However they are worded, all statements below give machine-learned estimates of the named method's results, not calculations or measurements. Some random noise has been added.

[surrogate r2SCAN] The solute segregation energy (energy with the dopant at its preferred interface site less that with it in the semiconductor) for Zn at a site normally held by Si at an interface site in the Nb/SiGe(001) stack (remark: an idealized interface) is about -1.42 eV.
The surrogate HSE06 data give the pairing energy (isolated neutral defects minus neutral pair, positive if bound) for an extra Li atom between lattice sites adjacent to Fe on the Zn sublattice in ZnO (P63mc) as 0.9 eV.
Checked the surrogate HSE06 binding energy for Cl at a site normally held by O and the Bi_O substitutional defect side by side in orthorhombic Si2N2O (remark: all defects neutral) and got about 3.0 eV.
Turning to interstitial Ag adjacent to substitutional Na on the Ge site in germanium, the surrogate HSE06 binding energy (energy released when two neutral defects form a neutral pair) amounts to 2.8 eV.
For Tl(0001) bonded to anti-rutile-type Ti2N(110) with 1.1e15 N atoms per square centimetre in between (remark: not checked against measurements), the film-substrate work of separation (including relaxation, with the impurity remaining on the surface where it is more stable) expected from surrogate r2SCAN is about 0.1 J/m².
This section concerns an interstitial Li atom where ErAu (relaxed from COD 1510124) meets Si(111) (remark: an idealized interface), whose segregation energy (negative when the best interface site is more stable than a site inside the semiconductor) in surrogate r2SCAN is -0.53 eV.
